Surrogate-model predictions

We ran ML-predicted HSE06 on Y on Ga's site next to a vacancy of Ga in β-Ga2O3 [C2/m] (remark: shallow levels aren't counted) and found that its (-3/-2) CTL above the VBM is 2.13 eV.
We ran surrogate HSE06 on In on Hf's site next to Mo on Hf's site in monoclinic HfO2 [P21/c] (remark: shallow levels aren't counted) and found that its (-2/-1) CTL above the VBM is 4.79 eV.